Values estimated by a neural network for materials that may not exist (not first-principles results):

[ML-r²SCAN+rVV10] KSmZnTe₃ [Cmcm, orthorhombic]: shear modulus = 12.9 GPa